Ba5TaInO14 (P-1), temperature: 300 by ML-DFT-r2SCAN -> directionally averaged lattice thermal conductivity κl at 300 K for a monoisotopic composition (Peierls–Boltzmann equation, r2SCAN) 1.3 W m-1 K-1
Sr5Cr3O12Cl (P63) by ML-r2SCAN+U -> B0 67 GPa
a-Ta15.2Si8.1Al6.5Sc2.6O67.7 by an ML model of a learned potential -> mass density 4.9 g/cm³
NiPrSb2(101) (P4/nmm, no. 129) by ML-DFT-r2SCAN -> E_ads of CO (r2SCAN) -1.6 eV